Rough figures, taken from calculations and perturbed at random

With approximate HSE06, we obtain for the N_O substitutional defect paired with F substituting for O at nearest-neighbour distance in crystalline InGaZnO4, with Ga and Zn ordered in rows a +3/+1 charge-state transition energy above the VBM of 0.36 eV.
Calculations on substitutional hafnium on the silicon sublattice in beta-Si3N4 in P63/m with approximate HSE06 yield a transition level above valence band (0/-1) of 5.11 eV.
With approximate HSE06, we obtain for a nearest-neighbor pair of a vacancy on the As site and Si substituting for In in CuAu-I ordered InGaAs2 (an ordered alloy) (remark: the host may rearrange around Si_In–v_As(0)) a ε(+2/0) − E_V of 0.73 eV.
With approximate HSE06, we obtain for a complex of scandium at an aluminum site and the aluminum vacancy in wurtzite AlN (remark: Sc_Al–v_Al can rearrange into a lower defect) a thermodynamic charge transition level (+1/0) from the valence band of 0.99 eV.
With approximate HSE06, we obtain for N on the O site next to a H atom at an interstitial site in monoclinic ZrO2 in P21/c (remark: N_O–H_i(+5) may not be converged) a transition level above valence band (+5/+2) of 1.09 eV.
With approximate HSE06, we obtain for Be on Si's site next to Cl on C's site in 4H-SiC a +1/0 charge-state transition energy above the VBM of 2.87 eV.
With approximate HSE06, we obtain for the Hf_Ga-N_O pair in β-Ga2O3 in C2/m a ε(+1/0) above the valence band maximum of 2.19 eV.
With approximate HSE06, we obtain for Sc occupying one Hf site as a nearest neighbour of Sc occupying one Hf site in polar orthorhombic HfO2 (remark: the host may rearrange around Sc_Hf–Sc_Hf(+1)) a ε(+1/0) − E_V of -0.02 eV.
Calculations on a strontium atom occupying a lanthanum site in rhombohedral LaAlO3 with approximate HSE06 yield a thermodynamic charge transition level (+1/0) from the valence band of 0.44 eV.
With approximate HSE06, we obtain for substitutional Mg on the Ga site paired with Ga at a site normally held by As at nearest-neighbour distance in zinc-blende GaAs a thermodynamic charge transition level (0/-1) from the valence band of -0.03 eV.
Calculations on the S-on-O substitution adjacent to Mg occupying one Si site in low quartz (SiO2) with approximate HSE06 yield a thermodynamic charge transition level (-1/-2) from the valence band of 4.42 eV.
With approximate HSE06, we obtain for nitrogen substituting for oxygen beside aluminum on the lanthanum site in hexagonal La2O3 a location of ε(+4/+2) above the valence band edge of 2.08 eV.
Calculations on substitutional boron on the silicon sublattice paired with a platinum atom occupying a silicon site in diamond cubic Si in Fd-3m with approximate HSE06 yield a transition level above valence band (0/-1) of 1.55 eV.
With approximate HSE06, we obtain for W on the Hf site next to the Zr vacancy in HfZrO4 in Pc (an ordered alloy) (remark: a level of W_Hf–v_Zr may be missing) a location of ε(-3/-4) above the valence band edge of 3.93 eV.
Calculations on a vacancy on the Be sublattice directly beside one Li atom in place of a host Be atom in wurtzite BeO in P63mc with approximate HSE06 (remark: Li_Be–v_Be(+1) can rearrange into a lower defect; Li_Be–v_Be can rearrange into a lower defect) yield a transition level above valence band (+1/0) of 0.68 eV.
With approximate HSE06, we obtain for S on O's site in quartz-type GeO2 (remark: the host may rearrange around S_O(+2)) a transition level above valence band (+2/+1) of 1.55 eV.
Calculations on a vacant B site in the first coordination shell of N on the B sublattice in h-BN in P63/mmc with approximate HSE06 (remark: N_B–v_B(+2) may not be converged) yield a transition level for +2/+1 relative to the VBM of 0.83 eV.
Calculations on a complex of an arsenic atom occupying a nitrogen site and a magnesium atom occupying a gallium site in wurtzite GaN with approximate HSE06 (remark: As_N–Mg_Ga(+3) has rearranged away from the named sites; As_N–Mg_Ga can rearrange into a lower defect) yield a transition level above valence band (+3/0) of 0.14 eV.
With approximate HSE06, we obtain for C on S's site next to a vacancy of S in 2H-MoS2 in P63/mmc a -1/-2 charge-state transition energy above the VBM of 1.52 eV.
Calculations on the O_i-O_i complex in α-Al2O3 in R-3c with approximate HSE06 (remark: O_i–O_i(-4) may not be converged) yield a E(-2/-4) − E_VBM of 4.3 eV.